Learned estimates of DFT results for possibly hypothetical materials.

ML-r2SCAN meta-GGA run on trigonal Cs3CaHg2F9 in P-3m1 finished: formation energy per atom = -2.73 eV/atom
ML-HSE06+SOC run on ZnxCd1−xS (x = 0.625)/GaAs1−xSbx (x = 0.1875) heterojunction grown on InP(110) (remark: this method failed a lab check) finished: conduction band offset (GaAs0.8125Sb0.1875 relative to Zn0.625Cd0.375S) = -0.04 eV
ML-r2SCAN+U run on FeScWO6 in P42nm (remark: without LO-TO splitting) finished: top zone-centre optical mode = 854 cm^-1
ML-r2SCAN+D3 run on Ge47Se36S17 glass (remark: a learned potential made the glass) finished: estimated bandgap without tail states = 1.61 eV
ML-r2SCAN meta-GGA run on Ni2In3 on a Si(001) substrate, with segregated Ga finished: interface energy = 0.77 J/m^2
ML-HSE06 hybrid DFT run on orthorhombic MnWO4 in Cmcm, (010) slab, from the bulk band edges finished: ionization potential = 7.76 eV
ML-r2SCAN meta-GGA run on SrFe2As2 in I4/mmm finished: resistivity ρ at 300 K = 74 μΩ·cm
ML-r2SCAN+rVV10 run on amorphous Ag41Ga23Se36 (remark: a learned potential made the glass) finished: density = 6.78 g/cc